# Predictions of a model fitted to DFT for real and hypothetical materials (not calculations)

| Compound | Functional | Remark | Result |
|---|---|---|---|
| cadmium selenide (10$\bar{1}$0) with a Ni$_3$Sb overlayer | ML-r2SCAN | - | interface energy 0.69 J/m² |
| amorphous Ti34Bi31Pt19Si16 oxide | ML-r2SCAN with HSE06's shift | a learned potential made the glass; this method failed a lab check | estimated Tauc gap 3.75 eV |